Neural-network predictions for real and hypothetical materials (not simulated directly).

Q: What does ML-DFT (r2SCAN) give for La2PtGe2 in P4_2mc, no. 105?
A: The compression modulus is 83 GPa.

Q: What does ML-r²SCAN+rVV10 give for NaZn2GaTe4 (110) in Pmn2_1, no. 31?
A: The IP is 5.30 eV.

Q: What does ML-DFT (r2SCAN) give for Ta12Ti11Nb (001) in P-1, no. 2?
A: The work function is 4.16 eV.

Q: What does ML-r²SCAN, quasi-harmonic to first order give for ordered Zr0.25Ti0.75N in Cmmm, no. 65?
A: The r2SCAN-calculated average linear thermal expansivity at T = 300 K is 7.5 ppm/°C.

Q: What does an ML model of the study of a defect (r²SCAN+rVV10, against HSE06's band edges) give for interstitial Cu (Cu_{i}) in Cu2BeGeTe4 in I-4, no. 82 (remark: further charges may be stable)?
A: The defect formation energy (DFE) with E_F at the center of the band gap, under defect-favoring growth conditions is 1.14 eV.

Task: estimate the ML-r²SCAN+rVV10 result for As93Ta7 glass (mass density 2.257 g cm⁻³) (remark: a learned potential made the glass).
Answer: formation energy per atom (E_form) 0.14 eV atom⁻¹

Q: What does ML-DFT (r2SCAN) give for AlGaN2(0001) covered by ZrGa?
A: The interfacial energy γ is 0.75 J/m^2.

Task: estimate the ML-r²SCAN+rVV10 result for monolayer ZrSe2 on TaN(100).
Answer: work of adhesion W_adh for rigid separation 1.69 J/m^2

Task: estimate the ML-DFT (r2SCAN) result for Co21La13Y14Zr52 glass (remark: a learned potential made the glass).
Answer: formation energy per atom (E_form) 0.05 eV atom⁻¹

Q: What does ML-DFT (r2SCAN) give for KTaUO6 in Imma, no. 74?
A: The predicted bandgap energy is 2.11 eV.

Task: estimate the ML-DFT (r2SCAN) result for the (11-24) surface of In5N6 in P63/mcm.
Answer: work function 4.72 eV

Task: estimate the ML-DFT (r2SCAN) result for amorphous Si89Al11 oxynitride with 39% N (remark: a learned potential made the glass).
Answer: predicted band gap including tail states 3.75 eV

Task: estimate the ML-r²SCAN+rVV10 with HSE06 band edges result for a film of TiAlN2(001) (P4/mmm) [rock salt (100)] on BaMoO4(101) (I4_1/a) (remark: this method failed a lab check).
Answer: electron injection barrier 0.26 eV

Q: What does ML-r²SCAN+rVV10 give for the interface between Pb(001) and W2C(111) (ζ-Fe2N structure) (remark: this method failed a lab check)?
A: The interfacial cleavage energy is 1.97 J/m^2.

Q: What does ML-hybrid DFT (HSE06) give for GdScH2Br4 in P1, no. 1?
A: The predicted bandgap energy is 4.08 eV.

Task: estimate the ML-r²SCAN on a learned potential's paths result for migration of the Al interstitial in ordered Ga0.25Al0.75P in P-43m, no. 215 (ion charge: 3, path: the easiest).
Answer: migration energy 1.42 eV